Estimates, from a fitted model

Columns: ML-estimated energy of formation [eV/at.]; ML-estimated highest optical phonon frequency [cm-1]; ML-estimated melting point [K]; ML-estimated Young's modulus [GPa]
Mn-Ru compound Mn3Ru (R-3m): -0.12, 260, 1556, 210
silver bismuth bromide (Ag3BiBr6): -0.58, 180, 619, 18
strontium silver mercury iodide (Sr3Ag4Hg2I14): -0.90, 170, 666, 20
Y4Hf3O12: -3.93, 770, 2741, 240
YbSCl: -2.39, 310, 1403, 48
Co-Rh-Ga compound Co2RhGa: -0.28, 250, 1426, 180
Ga-Pd compound GaPd7: -0.25, 220, 1529, 140
P1 Mg32In16O63: -2.54, 660, 2110, 170
Ti-Nb compound Ti0.72Nb0.28: -0.02, 270, 1684, 67
Ca-Cr compound Ca9Cr8: 0.13, 250, 1112, 40
ON3: 0.37, 2200, 211, 12
Zn3Bi2: -0.02, 180, 727, 40
F-43m Cu8GeSb6: -0.03, 220, 927, 90
B2S17: -0.19, 1000, 404, 17
Ca2MgGe2O7: -2.73, 840, 1631, 65
LaZnCl5: -2.23, 290, 819, 37